1. tetragonal AgCaSb (P4/nmm), (001) face: ML-r2SCAN E_vac − EF 2.5 eV
2. rhombohedral Pt3Sr2Ge (R-3m), (01-15) face: ML-r2SCAN E_vac − EF 2.8 eV
3. cubic Rh3LuSb (Pm-3m), (110) face: ML-r2SCAN E_vac − EF 4.1 eV
4. trigonal Ti9C2N4 (P-3c1), (0001) face: ML-r2SCAN E_vac − EF 4.6 eV
5. orthorhombic Ni8Tc4FeTi3 (Cmmm), (010) face: ML-r2SCAN E_vac − EF 4.6 eV
6. BaRh2Sn2 (I4/mmm), (103) surface: ML-r2SCAN E_vac − EF 3.6 eV
7. tetragonal GaAuV (P4/nmm), (101) face: ML-r2SCAN E_vac − EF 4.1 eV
8. triclinic AuNi3Co4Ta6Sc2 (P1), (111) face: ML-r2SCAN E_vac − EF 3.9 eV
9. tetragonal AuCa2SrN (P4/mmm), (001) face: ML-r²SCAN+rVV10 E_vac − EF 2.7 eV
10. Fe5Zn3 (Pmm2), (100) surface: ML-r2SCAN E_vac − EF 4.4 eV
11. cubic ZnPd (Pm-3m), (110) face: ML-PBEsol E_vac − EF 4.9 eV
12. trigonal Zn4Co (P3m1), (11-20) face: ML-r2SCAN E_vac − EF 4.4 eV
13. monoclinic Se3Al7Ga4 (C2/m), (20-3) face: ML-r2SCAN E_vac − EF 4.2 eV
14. rhombohedral Mg9Ba5 (R-3m), (01-15) face: ML-r2SCAN E_vac − EF 2.6 eV
15. KCePdSe3 (P21/m), (101) surface: ML-r²SCAN+rVV10 E_vac − EF 4.5 eV
16. tetragonal Pt2Er5As (I4/mcm), (101) face: ML-r2SCAN E_vac − EF 3.1 eV